Estimates for ideal, clean interfaces

{"compound": "NdPt₂(110) (Fd-3m)/CaSnO₃(001) (Pnma) junction", "method": "surrogate r2SCAN+rVV10", "remark": "this method failed a lab check: work of separation", "work of interfacial separation [J m-2]": 2.4}
{"compound": "Zr₃Te(110) (I-4)/RbGeI₃(100) (Pm-3m) junction", "method": "surrogate r2SCAN+rVV10", "remark": "this method failed a lab check: work of separation", "work of interfacial separation [J m-2]": 1.8}
{"compound": "TiH₂(101) (I4/mmm)/TiW(100) (Fd-3m) [bcc (100)] junction", "method": "surrogate r2SCAN+rVV10", "work of interfacial separation [J m-2]": 3}
{"compound": "HfIr₃(111) (Pm-3m)/MgO₂H₂(0001) (P-3m1) junction", "method": "surrogate r2SCAN+rVV10", "remark": "this method failed a lab check: work of separation", "work of interfacial separation [J m-2]": 0.9}
{"compound": "Fm-3m Au(111) on P-3m1 NiTe2(0001)", "method": "surrogate r2SCAN+rVV10", "work of interfacial separation [J m-2]": 1.2}
{"compound": "BeSe(110) (F-43m)/ErAuSn(110) (F-43m) junction", "method": "surrogate r2SCAN+rVV10", "work of interfacial separation [J m-2]": 1}
{"compound": "Dy(0001) (P6₃/mmc)/SrTl(111) (Pm-3m) junction", "method": "surrogate r2SCAN+rVV10", "work of interfacial separation [J m-2]": 1.7}
{"compound": "Ti₂AlN(10-10) (P6₃/mmc)/Ru₂B₃(10-12) (P6₃/mmc) junction", "method": "surrogate r2SCAN+rVV10", "work of interfacial separation [J m-2]": 3.9}
{"compound": "P4/mmm FeNi(100) on P63/mmc Tc(0001)", "method": "surrogate r2SCAN+rVV10", "work of interfacial separation [J m-2]": 4.5}
{"compound": "PtSe₂(0001) (P-3m1)/TaNi₂(110) (I4/mmm) junction", "method": "surrogate r2SCAN+rVV10", "work of interfacial separation [J m-2]": 1.9}
{"compound": "TaP(001) (I4₁md)/HoRh(100) (Pm-3m) junction", "method": "surrogate r2SCAN+rVV10", "work of interfacial separation [J m-2]": 5.3}
{"compound": "Fd-3m YPt2(110) on P-421c Pd4Se(001)", "method": "surrogate r2SCAN+rVV10", "work of interfacial separation [J m-2]": 3.5}
{"compound": "Hf(0001) on Al2O3(100) (β-gallia structure)", "method": "surrogate r2SCAN+rVV10", "remark": "this method failed a lab check: a work of adhesion's change between two substrates", "work of separation (WoS) [J m-2]": 1.3}
{"compound": "Fm-3m Rb2O(100) on P41212 TeO2(100)", "method": "surrogate r2SCAN+rVV10", "work of interfacial separation [J m-2]": 1}
{"compound": "TaSb₂(20-1) (C2/m)/MoSe₂(0001) (P6₃/mmc) junction", "method": "surrogate r2SCAN+rVV10", "remark": "this method failed a lab check: work of separation", "work of interfacial separation [J m-2]": 0.3}
{"compound": "CdBr₂(0001) (P6₃mc) [4H polytype]/InN(10-10) (P6₃mc) junction", "method": "surrogate r2SCAN+rVV10", "work of interfacial separation [J m-2]": 0.4}
{"compound": "PtCoO₂(01-12) (R-3m)/Nb₂GaC(10-10) (P6₃/mmc) junction", "method": "surrogate r2SCAN+rVV10", "work of interfacial separation [J m-2]": 2.2}
{"compound": "VNi₃(001) (I4/mmm)/InNbO₄(11-1) (P2/c) junction", "method": "surrogate r2SCAN+rVV10", "remark": "this method failed a lab check: work of separation", "work of interfacial separation [J m-2]": 2.6}
{"compound": "CaGeN₂(100) (I-42d)/BaWO₄(101) (I4₁/a) junction", "method": "surrogate r2SCAN+rVV10", "work of interfacial separation [J m-2]": 0.9}
{"compound": "Pr(0001) (P6₃/mmc)/CdCl₂(0001) (R-3m) junction", "method": "surrogate r2SCAN+rVV10", "remark": "this method failed a lab check: work of separation", "work of interfacial separation [J m-2]": 1.1}
{"compound": "Lu₂Ti₂O₇(100) (Fd-3m)/Gd₂Ti₂O₇(100) (Fd-3m) junction", "method": "surrogate r2SCAN+rVV10", "work of interfacial separation [J m-2]": 1.7}
{"compound": "P-3m1 SrMg2Sb2(0001) on R-3m RbNdS2(10-14)", "method": "surrogate r2SCAN+rVV10", "work of interfacial separation [J m-2]": 0.7}
{"compound": "Li(110) (Im-3m)/Na₂Se(110) (Fm-3m) junction", "method": "surrogate r2SCAN+rVV10", "remark": "this method failed a lab check: work of separation", "work of interfacial separation [J m-2]": 0.7}
{"compound": "Pmn21 TaIrTe4(001) on Fm-3m Al(110)", "method": "surrogate r2SCAN+rVV10", "work of interfacial separation [J m-2]": 0.6}
{"compound": "ZrRu(110) (Pm-3m)/GaP(110) (F-43m) junction", "method": "surrogate r2SCAN+rVV10", "remark": "this method failed a lab check: work of separation", "work of interfacial separation [J m-2]": 2.9}
{"compound": "NbAs(101) (I4₁md)/Be(10-11) (P6₃/mmc) junction", "method": "surrogate r2SCAN+rVV10", "work of interfacial separation [J m-2]": 2.8}
{"compound": "SrHg(100) (Pm-3m)/CuAlSe₂(110) (I-42d) junction", "method": "surrogate r2SCAN+rVV10", "remark": "this method failed a lab check: work of separation", "work of interfacial separation [J m-2]": 1.4}
{"compound": "I41md NbAs(101) on Pbcn AlTaO4(010)", "method": "surrogate r2SCAN+rVV10", "remark": "this method failed a lab check: work of separation", "work of interfacial separation [J m-2]": 1.1}
{"compound": "Cu(110) (Fm-3m)/KSmS₂(10-14) (R-3m) junction", "method": "surrogate r2SCAN+rVV10", "remark": "this method failed a lab check: work of separation", "work of interfacial separation [J m-2]": 1.1}
{"compound": "Fd-3m CoAl2O4(100) on I4mm BaSrTi2O6(110) [perovskite (100)]", "method": "surrogate r2SCAN+rVV10", "work of interfacial separation [J m-2]": 2.2}
{"compound": "TiSe(10-10) (P6₃/mmc)/Ca₃Ti₂O₇(100) (Cmc2₁) junction", "method": "surrogate r2SCAN+rVV10", "remark": "this method failed a lab check: work of separation", "work of interfacial separation [J m-2]": 0.3}
{"compound": "Cmcm YGe(010) on Pnma Fe3C(010)", "method": "surrogate r2SCAN+rVV10", "work of interfacial separation [J m-2]": 3.2}